Estimated by a model fitted to DFT

Q: What does ML-r2SCAN+rVV10 give for antiperovskite Ti₃InN(100) on top of cubic TiRu(100)?
A: The interfacial work of separation is 5.9 J/m².

Q: What does ML-r2SCAN+rVV10 give for cubic RuAl(110) on top of WC-type MoP(101̄0)?
A: The interfacial work of separation is 3.7 J/m².

Q: What does ML-r2SCAN+rVV10 give for tetragonal TaO₂(100) on top of monoclinic ScNbO₄(010) (remark: this method failed a lab check: work of separation)?
A: The interfacial work of separation is 1.4 J/m².

Q: What does ML-r2SCAN+rVV10 give for hexagonal Pt₂Ge(112̄1) on top of tetragonal CoPt(100)?
A: The interfacial work of separation is 3.7 J/m².